Estimates, from a fitted model

# ML-estimated atomic volume [Å³]; ML-estimated bulk modulus [GPa]
CaH4Pb2Si6N6O8, 12.08 74
Fe2N8O7, 14.49 18.7
Nd2Mn3Pd9As7, 17.03 112
BaH5Si3SO6, 13.85 26.4
Er3Zn2Si5O10F13, 12.32 102
K2WI6, 39.0 13.0
CaAu2P2, 18.98 89
LiBH9F2O, 9.03 11.8